Learned estimates of DFT results for known or invented materials:

Compound  Space group  Case  Theory  Remark  Result
MoFe₁₁Ba₂CO₂₂  Cc  -  ML-HSE06 hybrid DFT  -  estimated band gap E_g 1.32 eV
Sn₄OSe₃  Pmn2₁  substitutional La impurity at the Sn site (La_Sn), in the growth that favours it most  ML-r2SCAN with HSE06 band edges  further charges may be stable  formation energy ΔE_f with the Fermi level at the center of the bandgap 1.15 eV
Ni₄NaCa₃Sr₃O₁₅  P1  -  ML-r2SCAN meta-GGA  -  bulk modulus B_0 112 GPa
a-W–Fe–La–B (49 at.% W, 31 at.% Fe, 9 at.% La and 11 at.% B)  -  -  ML-r2SCAN meta-GGA  a learned potential made the glass; the modulus is about 15% above a fully relaxed glass's  Young's modulus of elasticity 133 GPa